TiCoB3S4O19 (space group P2_1/c, no. 14) by ML-r2SCAN shifted to the HSE06 gap → static refractive index n(0) 1.7
BaLi2SiO4 (space group I222, no. 23) by ML-r2SCAN shifted to the HSE06 gap → static refractive index n(0) 1.7
C22H15Cl2O6N (space group P1, no. 1) by ML-r2SCAN+rVV10 shifted to the HSE06 gap → static refractive index n(0) 1.8
Al7Cr2Fe11P4O40 (space group P-1, no. 2) by ML-r2SCAN+U shifted to the HSE06 gap → static refractive index n(0) 2.0
YTiTaO6 (space group P-31c, no. 163) by ML-r2SCAN shifted to the HSE06 gap → static refractive index n(0) 2.1
Rb3SbAs2 (space group C2/c, no. 15) by ML-r2SCAN+rVV10 shifted to the HSE06 gap → static refractive index n(0) 2.6
SrSnSe3 (space group C2/m, no. 12) by ML-r2SCAN+rVV10 shifted to the HSE06 gap → static refractive index n(0) 2.7
ordered Cs0.5Na0.5SnCl3 (space group R3, no. 146) by ML-r2SCAN+rVV10 shifted to the HSE06 gap → static refractive index n(0) 1.9
MnF4 (space group I4_1/a, no. 88) by ML-r2SCAN+U shifted to the HSE06 gap → static refractive index n(0) 1.7
Fr3BaGe2Br8Cl3 (space group Imm2) by ML-r2SCAN+rVV10 shifted to the HSE06 gap → static refractive index n(0) 2.0
Ba2MgBiAs (space group Cmc2_1, no. 36) by ML-r2SCAN+rVV10 shifted to the HSE06 gap → static refractive index n(0) 3.1
Rh3O2F5 (space group Pnma) by ML-r2SCAN shifted to the HSE06 gap+SOC → static refractive index n(0) 2.5
PaSeBr3 (space group C2/c, no. 15) by ML-r2SCAN+U+rVV10 shifted to the HSE06 gap → static refractive index n(0) 2.2
Tl4CuI6 (space group P4/mnc, no. 128) by ML-r2SCAN+U+rVV10 shifted to the HSE06 gap → static refractive index n(0) 2.7
Rb2NaTlCl6 (space group P21/c) by ML-r2SCAN+rVV10 shifted to the HSE06 gap → static refractive index n(0) 1.7
Sr3Fe2TeO9 (space group P63mc) by ML-r2SCAN+U shifted to the HSE06 gap → static refractive index n(0) 2.0
AlPSe3 (space group C2/m, no. 12) by ML-r2SCAN+rVV10 shifted to the HSE06 gap → static refractive index n(0) 2.6
RbCuUS3 (space group Cmcm) by ML-r2SCAN+rVV10 shifted to the HSE06 gap → static refractive index n(0) 2.3
MnSc2TiSe6 (space group R3, no. 146) by ML-r2SCAN shifted to the HSE06 gap → static refractive index n(0) 3.2
Li5FeGe2O8 (space group C2, no. 5) by ML-r2SCAN+U shifted to the HSE06 gap → static refractive index n(0) 1.8
Mg2ZnSi3WN8 (space group P-1, no. 2) by ML-r2SCAN shifted to the HSE06 gap → static refractive index n(0) 2.2
SrCd3B8O16 (space group P1) by ML-r2SCAN shifted to the HSE06 gap → static refractive index n(0) 1.7
Na4CaMg7In8Cl28 (space group C2/m, no. 12) by ML-r2SCAN+rVV10 shifted to the HSE06 gap → static refractive index n(0) 1.9
TlZnSbO4 (space group Pna2_1, no. 33) by ML-r2SCAN shifted to the HSE06 gap → static refractive index n(0) 2.0